Learned estimates of DFT results for materials that may not exist (not simulated directly).

* NH4In4IBr4 in Cm, selenium replacing bromine: ML-HSE (remark: further charges may be stable) trap level Et − Ev (0/+1) 0.35 eV
* indium orthotantalate in P2/c, tungsten replacing tantalum: ML-HSE (remark: further charges may be stable) trap level Et − Ev (0/+1) 3.94 eV
* C7H15NO4 in P2_1, oxygen vacancy: ML-HSE (remark: further charges may be stable) trap level Et − Ev (0/+1) 1.97 eV
* GaAs in F-43m, Si on As's site: ML-r²SCAN with HSE06 band edges (remark: further charges may be stable) trap level Et − Ev (0/+1) 0.01 eV
* sodium tantalum niobium oxide Na2TaNbO6 in R3, sodium-on-niobium antisite: ML-r²SCAN with HSE06 band edges (remark: further charges may be stable) trap level Et − Ev (0/+1) 1.55 eV
* beta-zirconium nitride bromide, arsenic replacing nitrogen: ML-HSE (remark: further charges may be stable) trap level Et − Ev (0/+1) 0.95 eV
* strontium sulphate in Cmcm, lanthanum replacing strontium: ML-DD-RSH-CAM (remark: further charges may be stable) trap level Et − Ev (0/+1) 7.76 eV
* yttrium lanthanum telluride YLa3Te6 in P2_1/m, tellurium vacancy: ML-DD-RSH-CAM (remark: further charges may be stable) trap level Et − Ev (0/+1) 0.90 eV
* magnesium zinc oxide Mg3ZnO4 in P-43m, fluorine replacing oxygen: ML-r²SCAN with HSE06 band edges (remark: further charges may be stable) trap level Et − Ev (0/+1) 4.28 eV
* scandium gallium carbide ScGa3C3 in P6_3/mmc, phosphorus replacing carbon: ML-r²SCAN with HSE06 band edges (remark: further charges may be stable) trap level Et − Ev (0/+1) 0.77 eV
* Ca3ZrGe2O9 in P2_1/c, oxygen vacancy: ML-r²SCAN with HSE06 band edges (remark: further charges may be stable) trap level Et − Ev (0/+1) 3.03 eV
* CNAS (Ca3Al3NbSi2O14), titanium replacing aluminum: ML-r²SCAN with HSE06 band edges (remark: further charges may be stable) trap level Et − Ev (0/+1) 4.44 eV
* strontium beryllium oxide Sr3BeO4 in Pmn2_1, calcium replacing strontium: ML-HSE (remark: further charges may be stable) trap level Et − Ev (0/+1) 0.48 eV
* Mg2SnGeN4 in Pmn21, Ni on Mg's site: ML-HSE (remark: further charges may be stable) trap level Et − Ev (0/+1) 0.84 eV
* CuAlO2 in P63/mmc, Cr on Cu's site: ML-HSE (remark: further charges may be stable) trap level Et − Ev (0/+1) 1.27 eV
* mercury cadmium sulfide HgCd3S4 in I-42m, sulfur-on-mercury antisite: ML-r²SCAN+rVV10 with HSE06 band edges (remark: further charges may be stable) trap level Et − Ev (0/+1) 0.66 eV
* high-temperature barium metagermanate, potassium replacing barium: ML-DD-RSH-CAM (remark: further charges may be stable) trap level Et − Ev (0/+1) 1.75 eV
* SiP2 in Pbam, P vacancy: ML-HSE (remark: further charges may be stable) trap level Et − Ev (0/+1) 0.60 eV
* Ag2CdSnSe2S2 in Fmm2, interstitial hydrogen: ML-HSE (remark: further charges may be stable) trap level Et − Ev (0/+1) 0.90 eV
* In11Ga10As6P15 in P21, In on P's site: ML-HSE (remark: further charges may be stable) trap level Et − Ev (0/+1) 0.40 eV
* BaWO4 in I41/a, Ca on Ba's site: ML-r²SCAN with HSE06 band edges (remark: further charges may be stable) trap level Et − Ev (0/+1) 0.88 eV
* hafnium germanate in I4_1/amd, yttrium replacing hafnium: ML-HSE (remark: further charges may be stable) trap level Et − Ev (0/+1) 0.17 eV
* K3AlAs2 in P-1, Sr on K's site: ML-HSE (remark: further charges may be stable) trap level Et − Ev (0/+1) 1.03 eV
* titanium(IV) oxide in I4_1/amd, interstitial hydrogen: ML-HSE (remark: further charges may be stable) trap level Et − Ev (0/+1) 3.68 eV